Neural-network predictions for real and hypothetical materials:

With ML-r2SCAN with HSE06's shift, we obtain for tantalum strontium magnesium oxide glass (Ta0.62Sr0.24Mg0.14O1.93) (remark: a learned potential made the glass; this method failed a lab check) a predicted band gap energy by the Tauc method of 4.93 eV. With ML-r2SCAN+rVV10, we obtain for (Al0.56Ga0.44)2O3 glass (remark: a learned potential made the glass) an energy of formation ΔEf of -2.67 eV per atom.